tetragonal HfW2Si2(103) surface (space group I4/mmm) | ML-r²SCAN | direction-averaged surface stress (tensile positive): 3.08 N/m
tetragonal ScHf4C6(100) surface (space group I4/mmm) | ML-r²SCAN | direction-averaged surface stress (tensile positive): 1.83 N/m
tetragonal BaIr6Al12(310) surface (space group I422) | ML-r²SCAN | direction-averaged surface stress (tensile positive): 1.32 N/m
trigonal BiScWO6(0001) surface (space group P-31c) | ML-r²SCAN | direction-averaged surface stress (tensile positive): -0.92 N/m
tetragonal Co3BaAl2(110) surface (space group P4/mmm) | ML-r²SCAN | direction-averaged surface stress (tensile positive): 0.85 N/m
monoclinic La3Si3Cl2(100) surface (space group C2/m) | ML-r²SCAN+rVV10 | direction-averaged surface stress (tensile positive): 0.27 N/m
cubic YRh2Zr(110) surface (space group Fm-3m) | ML-r²SCAN | direction-averaged surface stress (tensile positive): 2.86 N/m
Nb2P5 (space group Pnma), (100) surface | ML-r²SCAN | direction-averaged surface stress (tensile positive): 1.30 N/m